Estimated by a model fitted to DFT

Formula	Symmetry	System	Functional	Remark	Result
A-La2O3	-	complex of molybdenum replacing lanthanum and the hydrogen interstitial	ML-estimated HSE06 hybrid DFT	shallow levels aren't counted	transition level above valence band (0/-1) 4.05 eV
o-HfO2	Pca2_1	complex of an oxygen-on-hafnium antisite and an oxygen self-interstitial	surrogate HSE06 hybrid DFT	shallow levels aren't counted	transition level above valence band (0/-2) 2.11 eV
HfSiO4	I41/amd	Sn on Si's site next to a vacancy of Si	estimated HSE06 hybrid DFT	shallow levels aren't counted	transition level above valence band (0/-1) 2.37 eV
monoclinic ZrO2	-	complex of chlorine replacing oxygen and hafnium replacing zirconium	surrogate HSE06 hybrid DFT	shallow levels aren't counted	transition level above valence band (+1/0) 4.77 eV
Si	-	complex of substitutional palladium and substitutional selenium	ML-estimated HSE06 hybrid DFT	shallow levels aren't counted	transition level above valence band (+2/+1) 0.26 eV
α-quartz GeO2	-	complex of arsenic replacing oxygen and tungsten replacing germanium	estimated HSE06 hybrid DFT	shallow levels aren't counted	transition level above valence band (+2/+1) 1.49 eV
corundum (Al2O3)	-	complex of chlorine replacing oxygen and tin replacing aluminum	surrogate HSE06 hybrid DFT	shallow levels aren't counted	transition level above valence band (0/-2) 7.75 eV
monoclinic ordered Hf0.5Zr0.5O2	Pc	complex of magnesium replacing hafnium and a hafnium-site vacancy, ordered alloy	ML-estimated HSE06 hybrid DFT	shallow levels aren't counted	transition level above valence band (-1/-2) 1.54 eV
Ge	-	complex of substitutional tin and substitutional zinc	ML-predicted HSE06 hybrid DFT	shallow levels aren't counted	transition level above valence band (-1/-2) 0.18 eV
cubic diamond (C)	-	complex of substitutional aluminum and substitutional lutetium	estimated HSE06 hybrid DFT	shallow levels aren't counted	transition level above valence band (0/-1) 4.11 eV
α-quartz SiO2	P3_221	complex of sulfur replacing oxygen and yttrium replacing silicon	ML-HSE06 hybrid DFT	shallow levels aren't counted	transition level above valence band (0/-1) 3.48 eV
4H-SiC	P6_3mc	complex of fluorine replacing carbon and a carbon self-interstitial	estimated HSE06 hybrid DFT	shallow levels aren't counted	transition level above valence band (0/-1) 2.63 eV
cubic Sc2O3	Ia-3	complex of indium replacing scandium and magnesium replacing scandium	estimated HSE06 hybrid DFT	shallow levels aren't counted	transition level above valence band (0/-1) 0.75 eV
cubic Y2O3	Ia-3	complex of arsenic replacing oxygen and carbon replacing oxygen	ML-HSE06 hybrid DFT	shallow levels aren't counted	transition level above valence band (+8/+7) 0.59 eV
h-BN	P6_3/mmc	complex of zirconium replacing boron and the copper interstitial	estimated HSE06 hybrid DFT	shallow levels aren't counted	transition level above valence band (-1/-2) 5.42 eV